{"compound": "Sr3Mg5Si8O24", "space_group": "P1", "method": "ML-r2SCAN shifted to the HSE06 gap", "estimated onset above band gap [eV]": 0.428}
{"compound": "ordered Na0.5Rb0.5VO2F2", "space_group": "P2/c", "method": "ML-r2SCAN shifted to the HSE06 gap", "estimated onset above band gap [eV]": 0.083}
{"compound": "Rb2Sr2Ca2O7", "space_group": "C2/m", "method": "ML-r2SCAN shifted to the HSE06 gap", "estimated onset above band gap [eV]": 0.192}
{"compound": "MnZn2Sn3Cl12", "space_group": "I-4m2", "method": "ML-r2SCAN shifted to the HSE06 gap", "estimated onset above band gap [eV]": 0.141}
{"compound": "LiSr3RuO6", "space_group": "C2/c", "method": "ML-r2SCAN shifted to the HSE06 gap", "estimated onset above band gap [eV]": 0.080}
{"compound": "AgSc(SeO4)2", "space_group": "C2/m", "method": "ML-r2SCAN shifted to the HSE06 gap", "estimated onset above band gap [eV]": 0.529}
{"compound": "S36H36N2Si2", "space_group": "P-1", "method": "ML-r2SCAN+rVV10 shifted to the HSE06 gap", "estimated onset above band gap [eV]": 0.133}
{"compound": "YWB4", "space_group": "Pbam", "method": "ML-r2SCAN shifted to the HSE06 gap", "estimated onset above band gap [eV]": 0.151}
{"compound": "La7GdAl8O24", "space_group": "Pm-3m", "method": "ML-r2SCAN shifted to the HSE06 gap", "estimated onset above band gap [eV]": 0.490}
{"compound": "HfTe2Cl3", "space_group": "Cmc21", "method": "ML-r2SCAN shifted to the HSE06 gap + SOC", "estimated onset above band gap [eV]": 0.145}
{"compound": "LiSrPO4", "space_group": "P61", "method": "ML-r2SCAN shifted to the HSE06 gap", "estimated onset above band gap [eV]": 1.002}
{"compound": "Sr2ScSbO6", "space_group": "R-3", "method": "ML-r2SCAN shifted to the HSE06 gap", "estimated onset above band gap [eV]": 0.421}
{"compound": "BaGa2Se4", "space_group": "Fddd", "method": "ML-r2SCAN+rVV10 shifted to the HSE06 gap", "estimated onset above band gap [eV]": 0.297}
{"compound": "La6CrGe2S14", "space_group": "P1", "method": "ML-r2SCAN shifted to the HSE06 gap", "estimated onset above band gap [eV]": 0.141}
{"compound": "CsAlP2Se2S5", "space_group": "C2", "method": "ML-r2SCAN+rVV10 shifted to the HSE06 gap", "estimated onset above band gap [eV]": 0.209}
{"compound": "Nd2CdRuO6", "space_group": "P21/c", "method": "ML-r2SCAN shifted to the HSE06 gap", "remark": "4f levels left out", "estimated onset above band gap [eV]": 0.087}